Surrogate-model predictions for real and hypothetical materials (not calculations):

Q: What does ML-r2SCAN give for orthorhombic AsCaIr (Cmcm)?
A: The logarithmic volume derivative of the magnetic moment is 2.70.

Task: estimate the ML-r2SCAN result for monoclinic H2Na3O6Os (P2_1/m).
Answer: logarithmic volume derivative of the magnetic moment 0.07

Q: What does ML-r2SCAN+U give for orthorhombic MnO4Se (Pnma)?
A: The logarithmic volume derivative of the magnetic moment is 0.05.

Q: What does ML-r2SCAN give for cubic Cu2GaLa8Pd3 (I-43m)?
A: The logarithmic volume derivative of the magnetic moment is 3.26.

Task: estimate the ML-r2SCAN+U result for tetragonal CoO7V2 (P4/mmm).
Answer: logarithmic volume derivative of the magnetic moment 0.47

Q: What does ML-r2SCAN give for cubic Ir4PdZn (F-43m)?
A: The logarithmic volume derivative of the magnetic moment is 6.61.

Q: What does ML-r2SCAN+U give for tetragonal Ce2DyO6Ta (I4/mmm) (remark: 4f moments left out)?
A: The logarithmic volume derivative of the magnetic moment is 0.29.

Q: What does ML-r2SCAN+U give for tetragonal NiO4Ti (I4_1md)?
A: The logarithmic volume derivative of the magnetic moment is 1.47.

Task: estimate the ML-r2SCAN result for orthorhombic CuNbS4W (Imma).
Answer: logarithmic volume derivative of the magnetic moment 2.84

Q: What does ML-r2SCAN+U give for trigonal F6FePdZn (P-31c)?
A: The logarithmic volume derivative of the magnetic moment is 0.05.

Q: What does ML-r2SCAN give for monoclinic CeGe5Ru (C2/c)?
A: The logarithmic volume derivative of the magnetic moment is 1.86.

Q: What does ML-r2SCAN give for tetragonal Al2CoFe3Ir3 (I4mm)?
A: The logarithmic volume derivative of the magnetic moment is 0.52.

Q: What does ML-r2SCAN+rVV10 give for trigonal Mn8O16Sn (P-3m1)?
A: The logarithmic volume derivative of the magnetic moment is 0.33.

Q: What does ML-r2SCAN give for orthorhombic Mn2Se4Si (Pnma)?
A: The logarithmic volume derivative of the magnetic moment is 0.14.

Task: estimate the ML-r2SCAN result for tetragonal Cu8Ga3Si7Zn (P4/mmm).
Answer: logarithmic volume derivative of the magnetic moment 2.10

Q: What does ML-r2SCAN give for rhombohedral B6Co12Zr (R-3m)?
A: The logarithmic volume derivative of the magnetic moment is 1.71.

Q: What does ML-r2SCAN give for orthorhombic BaNiO6Te (Pnma)?
A: The logarithmic volume derivative of the magnetic moment is 0.56.

Task: estimate the ML-r2SCAN result for CrCoFeNb (F-43m).
Answer: logarithmic volume derivative of the magnetic moment 1.92

Task: estimate the ML-r2SCAN+U result for orthorhombic Cr2O6TeZn (Pnnm).
Answer: logarithmic volume derivative of the magnetic moment 0.19

Q: What does ML-r2SCAN give for hexagonal Pt6Re3Ti8W2 (P6_3/mmc)?
A: The logarithmic volume derivative of the magnetic moment is 5.01.

Task: estimate the ML-r2SCAN result for tetragonal Be9Mn2V (P4/mmm).
Answer: logarithmic volume derivative of the magnetic moment 1.74

Task: estimate the ML-r2SCAN result for rhombohedral IrSc3 (R-3m).
Answer: logarithmic volume derivative of the magnetic moment 0.39

Task: estimate the ML-r2SCAN+rVV10 result for rhombohedral Br12La7Mn (R-3).
Answer: logarithmic volume derivative of the magnetic moment 0.48

Q: What does ML-r2SCAN+U give for tetragonal Ba2Eu3Fe2Mn2O12 (I4/mmm)?
A: The logarithmic volume derivative of the magnetic moment is 0.15.

Task: estimate the ML-r2SCAN+U result for Na2NiW2O8 (P-1).
Answer: logarithmic volume derivative of the magnetic moment 0.00

Q: What does ML-r2SCAN give for tetragonal Ca5CoZn2 (I4/mcm)?
A: The logarithmic volume derivative of the magnetic moment is 0.64.

Q: What does ML-r2SCAN give for tetragonal CoFe4Pa4Si13W6 (P-4m2)?
A: The logarithmic volume derivative of the magnetic moment is 7.30.

Task: estimate the ML-r2SCAN result for tetragonal CoGa5Gd (P4/mmm).
Answer: logarithmic volume derivative of the magnetic moment 0.17

Task: estimate the ML-r2SCAN result for cubic Be5Co7Ni49Sc (Fm-3m).
Answer: logarithmic volume derivative of the magnetic moment 0.66

Task: estimate the ML-r2SCAN result for tetragonal GeNV3 (P-4m2).
Answer: logarithmic volume derivative of the magnetic moment 6.93

Task: estimate the ML-r2SCAN result for hexagonal S3SrV (P6_3/mmc).
Answer: logarithmic volume derivative of the magnetic moment 0.82